# ML estimates (not first-principles results)

Calculations on Mg₂Sc₆Zn₅Au₈ (001) (Pmm2, #25) with ML-r2SCAN meta-GGA yield a work function of 3.59 eV.

Calculations on YSc₅Ni₄ (113) (P4/mmm, #123) with ML-r2SCAN meta-GGA yield a work function of 3.28 eV.

With ML-r2SCAN meta-GGA, we obtain for the (10-14) surface of SnBi9Te6S18 (R3m) a work function of 4.96 eV.

Calculations on Mo₆N₅ (11-22) (P6₃/mcm, #193) with ML-r2SCAN meta-GGA yield a work function of 4.22 eV.

With ML-DFT-LDA, we obtain for Zr₅Al₃C (21-32) (P6₃/mcm, #193) a work function of 3.91 eV.

With ML-r²SCAN+rVV10, we obtain for the (100) surface of SrY5Si4B2 (P21/m) a work function of 3.17 eV.

With ML-DFT (PBEsol), we obtain for V₂BC (010) (Cmcm, #63) a work function of 4.59 eV.

With ML-r2SCAN meta-GGA, we obtain for Sr₃Pd₃In₈ (130) (Immm, #71) a work function of 3.53 eV.

Calculations on Ba₂BiIrO₆ (331) (Fm-3m, #225) with ML-r2SCAN meta-GGA yield a work function of 3.52 eV.

With ML-r2SCAN meta-GGA, we obtain for YSc₂Sb (001) (Cmcm, #63) a work function of 3.34 eV.

With ML-DFT (PBEsol), we obtain for Ti₄NbO₅ (010) (C2/m, #12) a work function of 2.75 eV.

With ML-r2SCAN meta-GGA, we obtain for Sc₅TiPt₆ (101) (Immm, #71) a work function of 3.45 eV.

Calculations on Zr₅Pb₃ (001) (C2/c, #15) with ML-r2SCAN meta-GGA yield a work function of 3.69 eV.

With ML-r2SCAN meta-GGA, we obtain for MgLaAl₂ (10-11) (P3, #143) a work function of 3.31 eV.

With ML-r²SCAN+rVV10, we obtain for the (0001) surface of Ag2S (P-3m1) a work function of 5.14 eV.

Calculations on Ni₃Fe (221) (Pm-3m, #221) with ML-r2SCAN meta-GGA yield a work function of 4.55 eV.

Calculations on Y₃Au₇Ge₄ (20-1) (C2/m, #12) with ML-r2SCAN meta-GGA yield a work function of 4.30 eV.

Calculations on CuMgMo₂N₃ (11-26) (R-3m, #166) with ML-DFT (PBEsol) yield a work function of 4.04 eV.

With ML-r2SCAN meta-GGA, we obtain for SrSc₄Si₄ (100) (I422, #97) a work function of 3.35 eV.

Calculations on the (30-32) surface of NaLaBi2 (P-62m) with ML-r²SCAN+rVV10 yield a work function of 3.65 eV.

Calculations on Ag₂Mo₃Ge₄ (010) (P2₁/c, #14) with ML-r2SCAN meta-GGA yield a work function of 4.44 eV.

With ML-r2SCAN meta-GGA, we obtain for Tm₃Rh₃Zn₈ (110) (Immm, #71) a work function of 3.87 eV.

Calculations on Hf₂Co₃P₄Rh₃ (0001) (P-3m1, #164) with ML-r2SCAN meta-GGA yield a work function of 4.58 eV.

With ML-r²SCAN+rVV10, we obtain for ZrIn (110) (P4/mmm, #123) a work function of 3.96 eV.

With ML-r²SCAN+rVV10, we obtain for TaPtTe₃ (001) (C2/m, #12) a work function of 4.87 eV.

Calculations on Ca₄Hf₂GaSn₄N₇ (10-14) (R3m, #160) with ML-r2SCAN meta-GGA yield a work function of 3.41 eV.

With ML-r2SCAN meta-GGA, we obtain for SrSnGe (10-12) (P6₃/mmc, #194) a work function of 3.65 eV.

Calculations on the (110) surface of La8Sn5S (I-4) with ML-r2SCAN meta-GGA yield a work function of 3.08 eV.

Calculations on the (011) surface of Gd2MgHf3Se3 (Cmcm) with ML-r2SCAN meta-GGA yield a work function of 3.43 eV.

With ML-DFT (PBEsol), we obtain for Li₂FeP₂ (141) (Ibam, #72) a work function of 3.71 eV.

With ML-r2SCAN meta-GGA, we obtain for YTa (010) (Cmcm, #63) a work function of 2.91 eV.